# Properties predicted by machine learning for materials that may not exist (not simulated directly)

amorphous SiO2/HfO2 with an oxide layer of 50% Nd and 50% W | ML-DFT (r2SCAN) (remark: a learned potential made the glass; this method failed a lab check; the HfO2 is largely crystalline) | threshold shift -0.352 V
amorphous SiO2/HfO2 with a mixed-oxide dipole layer (75% Ga, 25% B) | ML-DFT (r2SCAN) (remark: a learned potential made the glass; this method failed a lab check; the HfO2 is largely crystalline) | threshold shift 0.097 V